ZnCeOF3 (space group Pmn2_1)
functional: ML-r²SCAN+rVV10
tensile modulus: 107 GPa